A fitted model's guesses for known or invented materials:

BiI3 (space group R-3) (at 300 K) was studied in ML-r²SCAN+rVV10, where its lattice thermal conductivity (c) equals 0.37 W/(m K).
Within ML-r²SCAN, Mg3Ga2Cr12S24 (space group I-4m2) (at 300 K) is found to have a lattice thermal conductivity (c) of 13.9 W/(m K).
Within ML-r²SCAN, K₅Bi₄Ge₄O₁₆F (space group I4̄, tetragonal) (300 K) is found to have a lattice thermal conductivity (c) of 0.94 W/(m K).
Within ML-r²SCAN, C₂₄H₂₇NO₆ (space group P1, triclinic) (300 K) is found to have a lattice thermal conductivity (c) of 1.37 W/(m K).
Within ML-r²SCAN, SrLaCuAlO₅ (space group Cm, monoclinic) (300 K) is found to have a lattice thermal conductivity (c) of 3.00 W/(m K).
Within ML-r²SCAN+U, ZnScW3O8 (space group Cc) (at 300 K) is found to have a lattice thermal conductivity (c) of 6.5 W/(m K).
CdAlAsSe (space group R3m, rhombohedral) (300 K) was studied in ML-r²SCAN+rVV10, where its lattice thermal conductivity (c) equals 7.8 W/(m K).
YTiGaB₂CO₁₀ (space group P1̄, triclinic) (300 K) was studied in ML-r²SCAN, where its lattice thermal conductivity (c) equals 5.1 W/(m K).
Within ML-r²SCAN, CuMn₂SnS₄ (space group I4̄2m, tetragonal) (300 K) is found to have a lattice thermal conductivity (c) of 1.70 W/(m K).
CsSnIrS₄ (space group Imma, orthorhombic) (300 K) was studied in ML-r²SCAN, where its lattice thermal conductivity (c) equals 2.64 W/(m K).
Within ML-r²SCAN+rVV10, H₃₂C₂₇IN₇ (space group P2₁, monoclinic) (300 K) is found to have a lattice thermal conductivity (c) of 0.86 W/(m K).
CuBiF₅ (space group C2/c, monoclinic) (300 K) was studied in ML-r²SCAN, where its lattice thermal conductivity (c) equals 1.54 W/(m K).
Within ML-r²SCAN+rVV10, Ca3As2 (space group P-3m1) (at 300 K) is found to have a lattice thermal conductivity (c) of 2.52 W/(m K).
Within ML-r²SCAN, Dy2Mo3O12 (space group C2/c) (at 300 K) is found to have a lattice thermal conductivity (c) of 1.42 W/(m K).
Within ML-r²SCAN, YTlPSe₄ (space group P2/m, monoclinic) (300 K) is found to have a lattice thermal conductivity (c) of 0.337 W/(m K).
cobalt metavanadate (CoV₂O₆) (space group C2/c, monoclinic) (300 K) was studied in ML-r²SCAN, where its lattice thermal conductivity (c) equals 3.9 W/(m K).
Ca₂HfRuO₆ (space group P2₁/c, monoclinic) (300 K) was studied in ML-r²SCAN, where its lattice thermal conductivity (c) equals 6.2 W/(m K).
Within ML-r²SCAN+rVV10, BaUO4 (space group C2/m) (at 300 K) is found to have a lattice thermal conductivity (c) of 4.0 W/(m K).
GdSO4Cl (space group C2/m) (at 300 K) was studied in ML-r²SCAN, where its lattice thermal conductivity (c) equals 1.40 W/(m K).
Within ML-r²SCAN+rVV10, LiAgGa₂S₄ (space group I4/mcm, tetragonal) (300 K) is found to have a lattice thermal conductivity (c) of 2.20 W/(m K).
Within ML-r²SCAN, Zn₃CoAlO₆ (space group R3m, rhombohedral) (300 K) is found to have a lattice thermal conductivity (c) of 23.0 W/(m K).
Within ML-r²SCAN, Be₃AlN₃ (space group P2₁/c, monoclinic) (300 K) is found to have a lattice thermal conductivity (c) of 25.1 W/(m K).
RuTa2O7Cl (space group Cmmm) (at 300 K) was studied in ML-r²SCAN, where its lattice thermal conductivity (c) equals 12.3 W/(m K).
SrAgScTe₃ (space group P2₁/m, monoclinic) (300 K) was studied in ML-r²SCAN, where its lattice thermal conductivity (c) equals 0.89 W/(m K).